# ML estimates (not calculations)

Task: estimate the ML-DFT-PBEsol result for Ti3ScN3 [Cm].
Answer: room-temperature resistivity 41 μΩ·cm

Task: estimate the ML-DFT (r2SCAN) result for GaZn7 [I4/mmm].
Answer: room-temperature resistivity 6 μΩ·cm

Q: What does ML-DFT (r2SCAN) give for La2TaVN5 [P4/nmm]?
A: The room-temperature resistivity is 82 μΩ·cm.

Task: estimate the ML-DFT (r2SCAN) result for Mg3Ni2Al3 [Cmcm].
Answer: room-temperature resistivity 13 μΩ·cm

Q: What does ML-DFT-PBEsol give for Re2MnO6 [C2/c]?
A: The room-temperature resistivity is 82 μΩ·cm.

Task: estimate the ML-DFT (r2SCAN) result for Ir2Sm3 [R-3].
Answer: room-temperature resistivity 183 μΩ·cm

Task: estimate the ML-DFT (r2SCAN) result for Al2Hf9Y3S6 [R3m].
Answer: room-temperature resistivity 71 μΩ·cm

Q: What does ML-DFT (r2SCAN) give for Bi2YSr [R-3m]?
A: The room-temperature resistivity is 40 μΩ·cm.

Q: What does ML-DFT (r2SCAN) give for BiInPd [F-43m]?
A: The room-temperature resistivity is 17 μΩ·cm.

Task: estimate the ML-DFT-PBEsol result for MoSc2N4 [Cmcm].
Answer: room-temperature resistivity 54 μΩ·cm

Task: estimate the ML-DFT (r2SCAN) result for L21 InCu2La.
Answer: room-temperature resistivity 35 μΩ·cm

Q: What does ML-PBEsol + spin-orbit coupling give for ScGeSe [I4/mmm]?
A: The room-temperature resistivity is 23 μΩ·cm.

Task: estimate the ML-DFT-PBEsol result for HfZr4N4 [C2/m].
Answer: room-temperature resistivity 38 μΩ·cm

Task: estimate the ML-DFT (r2SCAN) result for Mn2Al [Fm-3m].
Answer: room-temperature resistivity 38 μΩ·cm

Q: What does ML-DFT (r2SCAN) give for Al2Zn5Au12 [P3]?
A: The room-temperature resistivity is 20 μΩ·cm.

Q: What does ML-DFT-PBEsol give for W2Rh3Fe45Zr5 [P1]?
A: The room-temperature resistivity is 62 μΩ·cm.

Q: What does ML-DFT (r2SCAN) give for V16Zn4Re15Ru5 [P63/mmc]?
A: The room-temperature resistivity is 66 μΩ·cm.

Task: estimate the ML-PBEsol + spin-orbit coupling result for GeTe4 [P4/mcc].
Answer: room-temperature resistivity 59 μΩ·cm

Q: What does ML-DFT (r2SCAN) give for InZn2PdSr [Imm2]?
A: The room-temperature resistivity is 19 μΩ·cm.

Task: estimate the ML-DFT (r2SCAN) result for Ti2CO2 [Cm].
Answer: room-temperature resistivity 56 μΩ·cm

Task: estimate the ML-DFT (r2SCAN) result for Al2Ti8SbN4 [Pmm2].
Answer: room-temperature resistivity 43 μΩ·cm

Task: estimate the ML-DFT (r2SCAN) result for Zr3Ga4C6 [Imm2].
Answer: room-temperature resistivity 34 μΩ·cm

Task: estimate the ML-DFT (r2SCAN) result for Ir9Ge5 [P-3m1].
Answer: room-temperature resistivity 24 μΩ·cm

Task: estimate the ML-DFT (r2SCAN) result for NbZrY2Sb [Pnma].
Answer: room-temperature resistivity 113 μΩ·cm

Task: estimate the ML-PBEsol + spin-orbit coupling result for Be4As3 [R-3m].
Answer: room-temperature resistivity 31 μΩ·cm

Task: estimate the ML-PBEsol + spin-orbit coupling result for Ta2TiN3 [P-3m1].
Answer: room-temperature resistivity 21 μΩ·cm

Q: What does ML-DFT-PBEsol give for Cu2CoGa2Y3As [P4/mmm]?
A: The room-temperature resistivity is 48 μΩ·cm.

Q: What does ML-PBEsol + spin-orbit coupling give for CeOs2 [P63/mmc]?
A: The room-temperature resistivity is 124 μΩ·cm.

Q: What does ML-DFT (r2SCAN) give for GaZnCa6 [I4/mmm]?
A: The room-temperature resistivity is 22 μΩ·cm.

Q: What does ML-DFT-PBEsol give for FeScGe [P-62m]?
A: The room-temperature resistivity is 143 μΩ·cm.

Q: What does ML-DFT (r2SCAN) give for OSn7 [P-43m]?
A: The room-temperature resistivity is 66 μΩ·cm.

Task: estimate the ML-DFT (r2SCAN) result for Ga24In2Sc3Y21Si14 [P2/m].
Answer: room-temperature resistivity 61 μΩ·cm